Machine-learning estimates for real and hypothetical materials (not simulated directly):

With ML-r2SCAN+rVV10, we obtain for Si₁₇.₄Al₁₄.₃Hf₆.₉O₄₄.₂N₁₇.₂ glass (remark: a learned potential made the glass) a Young's modulus of 143 GPa.